# Neural-network predictions for real and hypothetical materials (not first-principles results)

ML-HSE06 run on AgBiTeSe (P63mc, No. 186) finished: ε∞ = 15.5